Machine-learning estimates, not calculations

Formula  Case  Theory  Remark  (4-/3-) CTL above the VBM [eV]
baddeleyite-type hafnium oxide  oxygen–indium defect pair (O_Hf–In_Hf)  ML-estimated HSE06  shallow levels aren't counted  4.52